Estimates, from a fitted model

# ML-estimated melting point T_m [K]; ML-estimated heat of formation [eV per atom]; ML-estimated thermal conductivity [W/(m K)]
Ca6Zn4Cu3Si8O29: 1656 -2.78 2.84
RbGa3S4Br2: 1010 -1.18 1.05
Yb2CdBr8 (ytterbium cadmium bromide): 850 -1.76 0.75
Ni3Al2Se2 (nickel aluminum selenide): 1173 -0.58 10.3
Li2TiS3 (lithium titanium sulfide): 1187 -1.52 1.28
Al2Sb (aluminum antimonide): 885 -0.06 47.6
tetragonal Sn-Hg compound SnHg (space group No. 107): 421 -0.03 40.7
Zr-Fe compound ZrFe: 1805 -0.19 45.9
KGe2 (space group Fd-3m): 911 -0.19 8.9
Cs2Sc7: 1197 -0.05 4.18
Ca-Ga compound Ca2Ga: 1049 -0.40 3.58
Y2CuGe2 (yttrium copper germanide): 1752 -0.81 15.7
Tm26Ru8Pb9: 1526 -0.64 4.44
SmSiPd: 1725 -1.00 7.6
Mg2SiS4: 1506 -1.37 2.45
Ce0.74Nd0.26O1.85 (cerium neodymium oxide): 2661 -3.78 5.5
Ca-Pt compound Ca2Pt: 1324 -0.75 43.9
Ag3Br6La: 739 -1.22 0.256
Tl8Se3Cl20: 633 -0.78 0.456
Pb2SeI2: 837 -0.53 0.448
GeCd: 554 0.07 20.8
Ti3SnCd3S10 (titanium tin cadmium sulfide): 1136 -1.05 0.68
Pb2Ti3Se2 (lead titanium selenide): 1426 -0.77 1.31
ZnCuAs2S7: 755 -0.24 1.79